Task: estimate the ML-r2SCAN+rVV10 result for thallium antimonide (#186) (remark: without LO-TO splitting).
Answer: top optical phonon 144 cm⁻¹

Task: estimate the ML-r²SCAN result for lanthanum metaborate (#5) (remark: without LO-TO splitting).
Answer: top optical phonon 1481 cm⁻¹

Task: estimate the ML-HSEsol result for Al$_4$GeS$_8$ (#160) (remark: without LO-TO splitting).
Answer: top optical phonon 470 cm⁻¹

Task: estimate the ML-r²SCAN result for Ga3Ge7Sb2As6P9 (Pnma) (remark: without LO-TO splitting).
Answer: top optical phonon 386 cm⁻¹

Task: estimate the ML-r2SCAN+rVV10 result for YTeCl (#59) (remark: without LO-TO splitting).
Answer: top optical phonon 241 cm⁻¹

Q: What does ML-r2SCAN+rVV10 give for BiAlCl$_6$ (#146) (remark: without LO-TO splitting)?
A: The top optical phonon is 420 cm⁻¹.

Q: What does ML-r²SCAN give for LuLaO$_3$ (#194) (remark: without LO-TO splitting)?
A: The top optical phonon is 639 cm⁻¹.

Task: estimate the ML-r2SCAN+rVV10 result for CsTbCdSe3 (Cmcm) (remark: without LO-TO splitting).
Answer: top optical phonon 209 cm⁻¹

Q: What does ML-r²SCAN give for NaNdS$_2$ (#166) (remark: without LO-TO splitting)?
A: The top optical phonon is 264 cm⁻¹.

Q: What does ML-r2SCAN+rVV10 give for Sr$_4$Ti$_3$Pd$_4$S$_{14}$ (#12) (remark: without LO-TO splitting)?
A: The top optical phonon is 444 cm⁻¹.

Q: What does ML-r²SCAN give for LuAsP$_4$ (#11) (remark: without LO-TO splitting)?
A: The top optical phonon is 488 cm⁻¹.

Task: estimate the ML-r²SCAN result for Li$_2$ZrSe$_3$ (#12) (remark: without LO-TO splitting).
Answer: top optical phonon 301 cm⁻¹

Task: estimate the ML-r2SCAN+U result for LiSrNiF$_6$ (#163) (remark: without LO-TO splitting).
Answer: top optical phonon 571 cm⁻¹

Q: What does ML-r2SCAN+rVV10 give for lithium fluoride (#151) (remark: without LO-TO splitting)?
A: The top optical phonon is 518 cm⁻¹.

Task: estimate the ML-HSE result for YCTaS6 (P21/c) (remark: without LO-TO splitting).
Answer: top optical phonon 1086 cm⁻¹

Task: estimate the ML-r²SCAN result for K$_2$NaVO$_4$ (#12) (remark: without LO-TO splitting).
Answer: top optical phonon 872 cm⁻¹